| compound | space group | functional | result |
|---|---|---|---|
| Ca2Hf6HPd9Au18 | C2/m | ML-DFT (r2SCAN) | ρλ 25 ×10⁻¹⁶ Ω m² |
| orthorhombic C₆H₄ZnN₄O₂ | No. 19 | ML-r2SCAN+rVV10 shifted to the HSE06 gap | double refraction for 589 nm light 0.3 |